Q: What does ML-DFT-r2SCAN give for Sr11YSi2N11 (I41/amd)?
A: The shear modulus is 42.4 GPa.

Q: What does ML-DFT-r2SCAN give for LiB13C2 (Imma)?
A: The shear modulus is 178 GPa.

Task: estimate the ML-DFT-r2SCAN result for NbCo2Ge2 (No. 127).
Answer: shear modulus 77 GPa

Q: What does ML-DFT-r2SCAN give for SnNiGaAlO6 (No. 2)?
A: The shear modulus is 82 GPa.